Surrogate-model predictions

low quartz (SiO2), P-Fe pair (P_O–Fe_i) by ML-predicted hybrid DFT (HSE06) (remark: shallow levels aren't counted) => (+3/+2) charge transition level above the VBM 0.49 eV